Estimated by a model fitted to DFT

With ML-predicted HSE, we obtain for a pair made of silicon replacing beryllium and the beryllium vacancy in wurtzite beryllium oxide in P6₃mc, hexagonal (remark: shallow levels aren't counted) a (+/0) donor level above the valence band of 1.27 eV.
With estimated HSE, we obtain for a pair made of the gallium vacancy and interstitial lithium in gallium nitride (GaN) a binding energy for V_Ga′′ + Liᵢ• -> (V_Ga-Liᵢ)′ (positive means attraction) of 2.62 eV.
With surrogate HSE, we obtain for a pair made of tellurium replacing oxygen and interstitial cobalt in A-lanthanum oxide a binding energy for Te_O•••• + Coᵢ••• -> (Te_O-Coᵢ)••••••• (positive means attraction) of -1.22 eV.
Calculations on a pair made of carbon replacing oxygen and tungsten replacing hafnium in m-hafnium oxide with ML-estimated HSE (remark: shallow levels aren't counted) yield a (0/-) acceptor level below the conduction band of 1.92 eV.